Machine-learning estimates, not calculations

Within ML-r²SCAN+rVV10, Pm-3m VIr3(100) on Cmcm HfGe2(010) is found to have a work of interfacial separation of 5.32 J/m^2.
I41/amd ScVO4(100) on Fm-3m GeTe(110) was studied in ML-r²SCAN+rVV10, where its work of interfacial separation equals 0.47 J/m^2.
Pt(111) on YSi(010) was studied in ML-r²SCAN+rVV10 (remark: this method has passed no lab check, and failed one on pairs that react), where its work of separation (WoS) equals 3.87 J/m^2.
Within ML-r²SCAN+rVV10, Ga(010) on brookite-type TiO2(110) (remark: this method failed a lab check: a work of adhesion's change between two substrates) is found to have a work of separation (WoS) of 0.66 J/m^2.
Within ML-r²SCAN+rVV10, cubic TiPtSn(100)/tetragonal Sr2ZnN2(001) is found to have a work of interfacial separation of 1.24 J/m^2.
Within ML-r²SCAN+rVV10, Mo(110) on Al2SiO5(001) (remark: this method failed a lab check: a work of adhesion's change between two substrates) is found to have a work of separation (WoS) of 1.47 J/m^2.
Within ML-r²SCAN+rVV10, RuAl(110) on MoO2(−101) (remark: this method has passed no lab check, and failed one on pairs that react) is found to have a work of separation (WoS) of 1.92 J/m^2.
cubic CoGa(110)/trigonal CdAs2O6(10-10) was studied in ML-r²SCAN+rVV10 (remark: this method failed a lab check: work of separation), where its work of interfacial separation equals 2.11 J/m^2.
cubic YP(100)/loellingite FeAs2(101) was studied in ML-r²SCAN+rVV10 (remark: this method failed a lab check: work of separation), where its work of interfacial separation equals 1.24 J/m^2.
Within ML-r²SCAN+rVV10, Ir(111) on MgSiN2(100) (β-NaFeO2 structure) (remark: this method failed its lab check) is found to have a work of separation (WoS) of 2.51 J/m^2.
Within ML-r²SCAN+rVV10, I4/m Nb4N5(100) on P63mc CdS(10-10) (remark: this method failed a lab check: work of separation) is found to have a work of interfacial separation of 1.4 J/m^2.
Within ML-r²SCAN+rVV10, tetragonal Mo5Si3(101)/α-Cr2O3(01-12) (remark: this method failed a lab check: work of separation) is found to have a work of interfacial separation of 2.57 J/m^2.